Estimated by a model fitted to DFT

* Pm-3m ThRh3(110) on Immm Nb3B4(001): estimated r2SCAN+rVV10 work of separation 5.17 J/m²
* Nb₂AlC(0001)/Cs₂TeBr₆(100) interface: estimated r2SCAN+rVV10 (remark: this method failed a lab check: work of separation) work of separation 0.82 J/m²
* Fm-3m CoSi2(111) on Pbcm TlF(100): estimated r2SCAN+rVV10 (remark: this method failed a lab check: work of separation) work of separation 0.55 J/m²
* ZrNi₃(0001)/PtIn₂(111) interface: estimated r2SCAN+rVV10 work of separation 2.47 J/m²